A fitted model's guesses for materials that may not exist (not simulated directly).

Q: What does ML-r2SCAN and HSE06 give for Ga₃Ge₂AsSe₇ (P2₁/m)?
A: The high-frequency relative permittivity is 7.14.

Q: What does ML-r2SCAN+rVV10 give for amorphous AsSbSe (atomic ratio As:Sb:Se = 30:15:55) (remark: a learned potential made the glass)?
A: The modulus of elasticity is 16.6 GPa.